{"formula": "URaSi2O8", "sg": "No. 63", "xc": "ML-r2SCAN", "effective mass of holes [m₀]": 4.6}
{"formula": "Pb16AuTi15O48", "sg": "P21/c", "xc": "ML-r2SCAN+U", "effective mass of holes [m₀]": 4.5}
{"formula": "ThSeS", "sg": "P63mc", "xc": "ML-r2SCAN+rVV10", "effective mass of holes [m₀]": 0.78}
{"formula": "C17H13FO4S", "sg": "No. 2", "xc": "ML-r2SCAN+rVV10", "effective mass of holes [m₀]": 10.7}
{"formula": "Zn3Na9Si2As7", "sg": "No. 14", "xc": "ML-r2SCAN", "effective mass of holes [m₀]": 0.95}
{"formula": "Ni(AgSeS3)2·4H2O", "sg": "No. 15", "xc": "ML-r2SCAN+U+rVV10", "effective mass of holes [m₀]": 2.75}
{"formula": "HSbO3", "sg": "Fd-3m", "xc": "ML-r2SCAN", "effective mass of holes [m₀]": 4.3}
{"formula": "V3ZnMgPb2KO12", "sg": "No. 88", "xc": "ML-r2SCAN+U", "effective mass of holes [m₀]": 4.1}